Learned estimates of DFT results for known or invented materials:

With ML-r²SCAN, quasi-harmonic to first order, we obtain for TeAs₃Os₃Pb (P2₁3) an αV/3 at 300 K (r2SCAN) of 7.0 ppm/°C.
Calculations on BaB₂O₄ (P2₁) with ML-DFT (r2SCAN) yield an E_f of -2.90 eV/atom.
With ML-r²SCAN+rVV10, without spin-orbit coupling, averaged at 300 K, over all directions, we obtain for Na₃Ni₄SbO₈ (P2₁/m) an average hole effective mass of 4.1 mₑ.
With ML-DFT (r2SCAN), we obtain for Ce2YUBiO10 (R-3m) an estimated Eg of 1.38 eV.
Calculations on the (01-18) surface of Ta3Ru8Sn5 (R-3m) with ML-DFT-PBEsol yield a γ_surf of 1.66 J/m².
With ML-r²SCAN+rVV10, we obtain for glassy (SnO₂)₀.₇₁(ZnO)₀.₁₆(MgO)₀.₁₃ (remark: a learned potential made the glass) an energy of formation of -1.85 eV/atom.
With ML-hybrid DFT (HSE06), we obtain for Rb₂KScF₆(001) (I4/m) (from the bulk band edges) an E_vac − E_VBM of 8.24 eV.
With ML-DFT (r2SCAN), we obtain for Mn₄Ga₇CuGe₄N₁₆ (P1) (calculated at 300 K) a lattice contribution to thermal conductivity in the isotopically pure limit of 29.0 W/mK.
With ML-r²SCAN+rVV10, we obtain for a Li (110) coating on CaTiO₃ (001) (remark: this method failed a lab check) a work of interfacial separation per unit area of 1.57 J/m².
Calculations on a neutral Ge vacancy in TlCrGeSeS3 (P-1) (Ge-rich) with ML-DFT (r2SCAN) yield an energy of formation of 2.30 eV.
With ML-DFT (r2SCAN), we obtain for the (100) surface of RbTeO3F (P21/c) (from the bulk band edges) an E_vac − E_VBM of 6.37 eV.
Calculations on Vac_O⁰ in KNa₃GaNb₃O₁₂ (P2₁/m) (O-rich growth conditions) with ML-DFT-PBEsol yield an energy of formation of -0.15 eV.
With ML-hybrid DFT (HSE06), we obtain for Ho_Sr in SrO (Fm3̄m) (remark: further charges may be stable; 4f levels left out) a donor level (0/1+) above Ev of 4.87 eV.
With ML-hybrid DFT (HSE06), we obtain for S on F's site in BaZn(CO3)F2 (P63/m) (remark: further charges may be stable) an acceptor level (1-/0) above Ev of 2.98 eV.
With ML-DFT (r2SCAN), we obtain for a film of BiNi on a-Al₂O₃ (remark: a learned potential made the glass) an ideal work of separation with unrelaxed surfaces of 0.09 J/m².
With ML-r²SCAN with HSE06 band edges, we obtain for YAu on 6H-SiC(0001) (remark: this method failed a lab check) an n-type SBH of 1.15 eV.
Calculations on NiZn₄O₅(010) (C2/m) with ML-DFT (r2SCAN) yield an E_vac − E_VBM of 4.94 eV.
With ML-DFT (r2SCAN), we obtain for SrTaSbO₆ (P3̄1c) a hole mass of 5.5 mₑ.
With ML-DFT (r2SCAN), we obtain for MgZr₂Ge₃Al₃ (Amm2) an E_f of -0.44 eV/atom.
Calculations on BL Sb₃Se₄ with ML-r²SCAN+rVV10 (remark: this method failed a lab check) yield a separation work of 0.335 J/m².
Calculations on aluminum vacancy diffusion in Al₂SiS (P2₁/m) (ion charge: 1, path: the easiest) with ML-r²SCAN on a learned potential's paths yield a migration barrier of 0.77 eV.
Calculations on GaTa3(PO4)6 (R3) with ML-DFT (r2SCAN) yield a bulk modulus K of 71 GPa.
With ML-r²SCAN+rVV10 with HSE06 band edges, we obtain for a hexagonal C (0001) contact on cubic PtAs₂ (100) (remark: this method failed a lab check) an n-type SBH of 0.18 eV.
With ML-r²SCAN+D3, we obtain for glassy Si₉As₁₇Te₂₄Se₅₀ (remark: a learned potential made the glass) a ΔEf of -0.07 eV/atom.
With ML-hybrid DFT (HSE06), we obtain for Ti_Zn in columbite-type ZnV₂O₆ (remark: further charges may be stable) a donor level (0/1+) above Ev of 2.96 eV.
Calculations on Br on Se's site in CuP2Se (Pbca) with ML-hybrid DFT (HSE06) (remark: further charges may be stable) yield an acceptor level (1-/0) above Ev of 0.78 eV.
Calculations on Li_Sr in Sr₃In₂P₄ (Pnnm) (at the chemical potential limit most favorable to the defect) with ML-r²SCAN+rVV10 with HSE06 band edges (remark: further charges may be stable) yield an E_form (EF at midgap) of 1.04 eV.
With ML-HSE06 with spin–orbit coupling, we obtain for the AlGaAs (Al content 50%)/Zn₀.₇₅Cd₀.₂₅S₀.₄₃₇₅Te₀.₅₆₂₅ heterojunction, coherently strained to (110)-oriented GaP₀.₉₃₇₅Sb₀.₀₆₂₅ (remark: this method failed a lab check) a VBO (Al₀.₅Ga₀.₅As relative to Zn₀.₇₅Cd₀.₂₅S₀.₄₃₇₅Te₀.₅₆₂₅) of 0.01 eV.
Calculations on a Sn (100) coating on diamond-structured C (001) with ML-r²SCAN+rVV10 (remark: this method failed a lab check) yield a work of interfacial separation per unit area of 2.13 J/m².
With ML-DFT (r2SCAN), we obtain for Mg₃CuZn₂Sn₃ (P3m1) a modulus of rigidity of 27.1 GPa.
Calculations on Zr₂MoC₃(201̄) (C2/m) with ML-DFT (r2SCAN) yield a γ_surf of 1.68 J/m².
With ML-r²SCAN+U and HSE06, we obtain for PbScO(BO₃) (Pnma) an ε_inf of 4.07.